Estimates, from a fitted model

# ML-estimated fundamental gap [electron volts]; ML-estimated Young's modulus [GPa]; ML-estimated formation enthalpy [eV/atom]
Ca2Sb2Se3O2: 1.43 53 -1.61
Na8Sb21As19Ba4S68: 1.87 33 -0.51
CN0.2As0.8 (P63/mmc): 1.84 55 0.52
SnNdCsS4: 2.73 34 -1.48
SnKPO4: 4.22 46 -2.27
Li7Se6Au5: 1.51 38 -0.78
SiAsTe0.01Se0.99: 1.62 34 -0.36
Nb0.01B0.99: 1.38 440 -0.09
Bi2CoBr8: 2.16 19 -0.68
ScTlTe0.16Se1.84: 0.92 63 -1.34
Zn0.04Ga0.99P0.96Se0.01: 2.27 130 -0.52
Rb4Se0.8PbO3.2: 2.18 26 -1.47
CsBaBr3: 6.43 21 -2.42
Si0.059Ge0.926Al0.0138Sn0.0012: 0.73 110 -0.01
BaSbPO2: 1.73 62 -2.11
Cd3As0.92P1.08: 0.24 62 -0.20